Co45Hf25Ta16Nb14 metallic glass was studied in ML-r²SCAN (remark: a learned potential made the glass; the modulus is about 15% above a fully relaxed glass's), where its elastic modulus (E) equals 124 GPa.
Within ML-r2SCAN+rVV10, amorphous Sb32S46Se22 (remark: a learned potential made the glass) is found to have an elastic modulus (E) of 19.9 GPa.
Within ML-r2SCAN+rVV10, amorphous Ta2O5-doped WO3 (12.4 mol% Ta2O5) (remark: a learned potential made the glass) is found to have an elastic modulus (E) of 44.6 GPa.
Within ML-r2SCAN+rVV10, amorphous Al39Mg36Fe25 oxide (remark: a learned potential made the glass) is found to have an elastic modulus (E) of 123 GPa.
Within ML-r2SCAN+rVV10, a-SnO2-Al2O3-WO3 (molar ratio 79.1:13:7.9) (remark: a learned potential made the glass) is found to have an elastic modulus (E) of 130 GPa.
Within ML-r2SCAN+rVV10, amorphous Si70Ca20Y10 oxide (remark: a learned potential made the glass) is found to have an elastic modulus (E) of 71 GPa.
a-S81Ca10Hf9 was studied in ML-r2SCAN+rVV10 (remark: a learned potential made the glass), where its elastic modulus (E) equals 19.7 GPa.
amorphous Zr75Al13Hf12 oxide was studied in ML-r2SCAN+rVV10 (remark: a learned potential made the glass), where its elastic modulus (E) equals 143 GPa.
Within ML-r²SCAN, amorphous Hf79Ti16B5 (remark: a learned potential made the glass; the modulus is about 15% above a fully relaxed glass's) is found to have an elastic modulus (E) of 89 GPa.
a-Se40Sn33Ag27 was studied in ML-r2SCAN+rVV10 (remark: a learned potential made the glass), where its elastic modulus (E) equals 33.4 GPa.
a-Te40Ge32Se28 was studied in ML-r2SCAN+rVV10 (remark: a learned potential made the glass), where its elastic modulus (E) equals 19.5 GPa.
amorphous Ge48Si14Te16Se22 was studied in ML-r2SCAN+rVV10 (remark: a learned potential made the glass), where its elastic modulus (E) equals 42.5 GPa.
a-TeO2-In2O3 (molar ratio 78:22) was studied in ML-r2SCAN+rVV10 (remark: a learned potential made the glass), where its elastic modulus (E) equals 52.7 GPa.
amorphous Cu43Al35Ti22 was studied in ML-r²SCAN (remark: a learned potential made the glass; the modulus is about 15% above a fully relaxed glass's), where its elastic modulus (E) equals 117 GPa.
amorphous Al41Ta34Ag25 oxide was studied in ML-r2SCAN+rVV10 (remark: a learned potential made the glass), where its elastic modulus (E) equals 99 GPa.
a-Co55P29B16 was studied in ML-r²SCAN (remark: a learned potential made the glass; the modulus is about 15% above a fully relaxed glass's), where its elastic modulus (E) equals 178 GPa.
Within ML-r2SCAN+rVV10, a-In2O3-SnO2-WO3 (molar ratio 29:54.2:16.8) (remark: a learned potential made the glass) is found to have an elastic modulus (E) of 106 GPa.
Within ML-r2SCAN+rVV10, amorphous MgO/PbO-doped ZnO (19 mol% MgO and 3 mol% PbO) (remark: a learned potential made the glass) is found to have an elastic modulus (E) of 89 GPa.
Within ML-r²SCAN, Co73Si17P10 metallic glass (remark: a learned potential made the glass; the modulus is about 15% above a fully relaxed glass's) is found to have an elastic modulus (E) of 175 GPa.
Within ML-r2SCAN+rVV10, amorphous Si79B9Cu8Li4 oxynitride with 19% N (remark: a learned potential made the glass) is found to have an elastic modulus (E) of 85 GPa.
Within ML-r2SCAN+rVV10, amorphous Sb46Se54 (remark: a learned potential made the glass) is found to have an elastic modulus (E) of 20.1 GPa.
a-Ga2O3-SiO2-ZnO (molar ratio 43.9:36:20.1) was studied in ML-r2SCAN+rVV10 (remark: a learned potential made the glass), where its elastic modulus (E) equals 91 GPa.
amorphous Sn58Al29Mg13 oxide was studied in ML-r2SCAN+rVV10 (remark: a learned potential made the glass), where its elastic modulus (E) equals 140 GPa.
Within ML-r2SCAN+rVV10, a-Si0.94Sr0.04B0.02O1.35N0.4 (remark: a learned potential made the glass) is found to have an elastic modulus (E) of 96 GPa.